Learned estimates of DFT results for possibly hypothetical materials.

[ML-r²SCAN] Pd6In3La6Ca2Sr4 (P2/m): Im ε_inter at ħω = 0.75 eV = 40.6
[ML-r²SCAN] InIr2Cu4As (P-6m2): Im ε_inter at ħω = 2 eV = 18.3
[ML-r²SCAN+rVV10] film of palladium(111) [Fm-3m] on carbon(0001) [P6_3/mmc]: contact potential difference Φ(Pd) − Φ(C) = 1.04 eV
[ML-r²SCAN+rVV10] CaPNS2 (I4_1cd): estimated minimum vertical gap between the valence and conduction bands = 2.86 eV
[ML-r²SCAN+rVV10] SnZnAg2Te2Se2 (Fmm2): theoretical density = 5.88 g/cc
[ML-r²SCAN] Cu6In3Sc26Mg6 (F-43m): elastic anisotropy (universal index) = 0.082
[ML-r²SCAN+rVV10] AsSe2 (C2/c): estimated hydrostatic deformation potential of the gap (dE_g/dlnV) = 1.80 eV
[ML-r²SCAN] Cr2AcSi2 (I4/mmm): theoretical density = 6.41 g/cc
[ML-r²SCAN+U and HSE06] Gd3FeMo4O16 (C2/c): highest polar LO phonon frequency = 886 cm-1
[ML-r²SCAN] Ba2ZnCo2P4Au3 (Immm): Im ε_inter at ħω = 1.25 eV = 16.1
[ML-r²SCAN] Rh7Cu7CdAl (Cm): magnetic moment = 0.002 μB per atom
[ML-HSE] Sc2YLiS4 (Cmmm), antisite S on the Y sublattice (SY) (remark: further charges may be stable): (+/0) level's depth below the conduction band minimum = 1.01 eV